Estimates for ideal, clean interfaces

We ran ML-r2SCAN+rVV10 on YAg(111) covered by V3Sb(111) and found that its work of separation (WoS) is 2.66 J m⁻².